A fitted model's guesses (not simulated directly)

the hcp Os(0001)/tetragonal MgF2(100) interface, fit 2 was studied in ML-r2SCAN+rVV10 (remark: this method failed a lab check), where its ideal work of separation equals 0.52 J m-2.

the trigonal Sb2Te(0001)/hexagonal Mg(0001) interface was studied in ML-r2SCAN+rVV10 (remark: this method failed a lab check), where its ideal work of separation equals 0.70 J m-2.

Within ML-r2SCAN+rVV10, the tetragonal CuAl2(101)/orthorhombic LaAsTe(001) interface (remark: this method failed a lab check) is found to have an ideal work of separation of 1.13 J m-2.

the perovskite KMgH3(110)/cubic Rb2Se(110) interface, fit 2 was studied in ML-r2SCAN+rVV10 (remark: this method failed a lab check), where its ideal work of separation equals 0.48 J m-2.

Within ML-r2SCAN+rVV10, Pm-3m LaPd3(100) on Fm-3m CaO(100) (remark: this method failed a lab check) is found to have an ideal work of separation of 1.22 J m-2.

Within ML-r2SCAN+rVV10, the fcc Cu(110)/antiperovskite K3OI(100) interface (remark: this method failed a lab check) is found to have an ideal work of separation of 1.41 J m-2.

Within ML-r2SCAN+rVV10, the cubic K2O(111)/β-FeSi2(010) interface (remark: this method failed a lab check) is found to have an ideal work of separation of 0.55 J m-2.

Within ML-r2SCAN+rVV10, the β-Mn-type Mo3Al2C(110)/orthorhombic BaSiN2(010) interface (remark: this method failed a lab check) is found to have an ideal work of separation of 1.10 J m-2.

the fcc Al(110)/monoclinic Nb2O5(111) interface was studied in ML-r2SCAN+rVV10 (remark: this method failed a lab check), where its ideal work of separation equals 1.37 J m-2.

Within ML-r2SCAN+rVV10, Pmna PdP2O6(010) on Fm-3m Cu(100) (remark: this method failed a lab check) is found to have an ideal work of separation of 1.22 J m-2.

the orthorhombic TiSi(001)/cubic FeNi3(111) interface was studied in ML-r2SCAN+rVV10 (remark: this method failed a lab check), where its ideal work of separation equals 3.66 J m-2.

Within ML-r2SCAN+rVV10, the cubic Cu3Au(100)/cubic Ge(100) interface, fit 2 (remark: this method failed a lab check) is found to have an ideal work of separation of 2.48 J m-2.

C2/m CuNbO3(110) on P6/mmm SrPd5(10-10) was studied in ML-r2SCAN+rVV10 (remark: this method failed a lab check), where its ideal work of separation equals 1.78 J m-2.

Within ML-r2SCAN+rVV10, F-43m SiC(110) on R-3m NaHoS2(0001) (remark: this method failed a lab check) is found to have an ideal work of separation of 0.37 J m-2.

Within ML-r2SCAN+rVV10, the orthorhombic Sr2Ge(010)/orthorhombic As2O5(101) interface (remark: this method failed a lab check) is found to have an ideal work of separation of 3.63 J m-2.

the wurtz-stannite Cu2HgSiS4(010)/hexagonal LiO(0001) interface was studied in ML-r2SCAN+rVV10 (remark: this method failed a lab check), where its ideal work of separation equals 0.34 J m-2.